About these data: all values are estimated by a machine-learned model of the named method and are neither calculated nor measured. Some random noise has been added.

For a system consisting of one Ag atom in an interstitial position immediately neighbouring an extra Li atom between lattice sites in LaAlO3 (R-3c) (remark: all defects neutral), the estimated HSE06 defect-defect binding energy is 0.77 eV.
Estimated HSE06 pair binding energy (neutral charge states, negative if unbound) for the 1NN complex of substitutional Ni on the Te site with the C_Te substitutional defect in monolayer MoTe2: 1.27 eV.
When the nearest-neighbour pair of the Ag_Be substitutional defect and the Hf interstitial in wurtzite BeO is treated with estimated HSE06, the defect binding energy (pair and separate parts all uncharged, positive means bound) is 7.5 eV.
[estimated HSE06] The neutral-pair binding energy for a pair of adjacent defects in LaAlO3 (R-3c) comprising an extra Al atom between lattice sites and a single Cu interstitial is about -0.1 eV.
Estimated neutral-pair binding energy (positive when the pair is more stable than its separate neutral parts) for the Cu_i defect immediately neighbouring Fe at an interstitial site in zinc-blende ZnSe (estimated HSE06): 0.5 eV.
The short answer is that the estimated HSE06 neutral-pair binding energy (positive when the pair is more stable than its separate neutral parts) for an empty O lattice site as a nearest neighbour of the Ag_Al substitutional defect in Al2O3 (C2/m) is 5.9 eV.
Result for the Ru interstitial next to one H atom in an interstitial position in Al2O3 (C2/m), estimated HSE06 level, binding energy (neutral pair relative to its separate neutral parts, positive if bound): about 1.6 eV.
Based on estimated HSE06, the binding energy (energy released when two neutral defects form a neutral pair) for the Ta-on-In substitution next to the As-on-In substitution in InP (F-43m) is estimated at 0.71 eV.
System: the first-neighbour pair formed by Ni substituting for W and the vanadium adatom in monolayer WSe2; functional: estimated HSE06; pair stabilization energy (energy saved by combining two neutral defects into a neutral complex): 3.82 eV.
The binding energy (separated minus paired, all defects neutral) for Mo occupying one B site with the V_N defect as its nearest neighbour in BN (F-43m), according to estimated HSE06, is about 3.4 eV.
Density functional theory with estimated HSE06 puts the neutral-pair binding energy for the Be-on-Al substitution and a single F interstitial side by side in AlAs at 0.90 eV.
In the case of the 1NN complex of Nb on the Ti sublattice with a vacant Ti site in rutile TiO2, the association energy (energy released on pairing, with all species neutral) from estimated HSE06 is 3.5 eV.
